Machine-learning estimates, not calculations

Pt-terminated PtCoO₂(0001)–Pb(111) interface; ML-predicted r2SCAN+rVV10 (remark: this method has passed no lab check, and failed one on pairs that react); work of separation 3.54 J/m²
film of Li₂Te(111) [Fm3̄m] on Bi₂Se₃(0001) [R3̄m]; ML-predicted r2SCAN+rVV10; work of separation 0.25 J/m²
film of Ta(110) [Im3̄m] on In₂Si₂O₇(010) [C2/m]; ML-predicted r2SCAN+rVV10 (remark: this method failed a lab check: work of separation); work of separation 2.85 J/m²
film of NbB(010) [Cmcm] on HfO₂(101̄) [P2₁/c]; ML-predicted r2SCAN+rVV10 (remark: this method failed a lab check: work of separation); work of separation 2.54 J/m²
film of YGe(010) [Cmcm] on Ti₂GaN(101̄0) [P6₃/mmc]; ML-predicted r2SCAN+rVV10; work of separation 1.52 J/m²
film of AlGaN₂(010) [Pmc2₁] [wurtzite (10-10)] on CdP₂(100) [Pna2₁]; ML-predicted r2SCAN+rVV10; work of separation 1.33 J/m²
film of Y₂C(101̄4) [R3̄m] on Nb₃Au(100) [Pm3̄n]; ML-predicted r2SCAN+rVV10; work of separation 2.87 J/m²
film of TiB(001) [Pnma] on NaRhO₂(101̄4) [R3̄m]; ML-predicted r2SCAN+rVV10 (remark: this method failed a lab check: work of separation); work of separation 4.05 J/m²
film of SrTl(110) [Pm3̄m] on Nb₃Si₂(110) [P4/mbm]; ML-predicted r2SCAN+rVV10; work of separation 2.51 J/m²
ZrC(001)–Hf(0001) interface; ML-predicted r2SCAN+rVV10 (remark: this method has passed no lab check, and failed one on pairs that react); work of separation 3.16 J/m²
film of Ni(100) [Fm3̄m] on LaRh₂(110) [Fd3̄m]; ML-predicted r2SCAN+rVV10; work of separation 3.41 J/m²
film of NbIr(101) [P4/mmm] on Sm(0001) [P6₃/mmc]; ML-predicted r2SCAN+rVV10; work of separation 3.41 J/m²
Fm-3m Pt(110) on P4/mbm RbAlF4(001); ML-predicted r2SCAN+rVV10 (remark: this method failed a lab check: work of separation); work of separation 0.23 J/m²
film of YGa₂(112̄0) [P6/mmm] on Mo₃Ge(111) [Pm3̄n]; ML-predicted r2SCAN+rVV10; work of separation 3.66 J/m²
Sc-terminated ScB₂(0001)–W(110) interface; ML-predicted r2SCAN+rVV10 (remark: this method has passed no lab check, and failed one on pairs that react); work of separation 4.01 J/m²
diamond-structured C(001)–Pb(001) interface; ML-predicted r2SCAN+rVV10 (remark: this method failed its lab check); work of separation 1.25 J/m²
film of CoPt(101) [P4/mmm] on FePd(001) [P4/mmm]; ML-predicted r2SCAN+rVV10; work of separation 4.7 J/m²
film of Fe₃C(010) [Pnma] on HgCdTe₂(100) [P4̄m2] [zincblende (110)]; ML-predicted r2SCAN+rVV10 (remark: this method failed a lab check: work of separation); work of separation 1.92 J/m²
P-3m1 La2O2S(0001) on P63/mmc CaIn2P2(0001); ML-predicted r2SCAN+rVV10; work of separation 0.82 J/m²
Ru(0001) on NbSi2(11−21) (C40 structure); ML-predicted r2SCAN+rVV10 (remark: this method has passed no lab check, and failed one on pairs that react); work of separation 5.11 J/m²
film of CoSi₂(110) [Fm3̄m] on Cu₂ZnGeSe₄(001) [I4̄2m]; ML-predicted r2SCAN+rVV10 (remark: this method failed a lab check: work of separation); work of separation 0.96 J/m²
film of V(111) [Im3̄m] on TaTe₂(201̄) [C2/m]; ML-predicted r2SCAN+rVV10; work of separation 1.89 J/m²
film of Cu₆Sn₅(001) [C2/c] on HfSiS(001) [P4/nmm]; ML-predicted r2SCAN+rVV10; work of separation 0.7 J/m²
Ce(001) on MoN(10−10) (δ-MoN structure); ML-predicted r2SCAN+rVV10 (remark: this method has passed no lab check, and failed one on pairs that react); work of separation 3.17 J/m²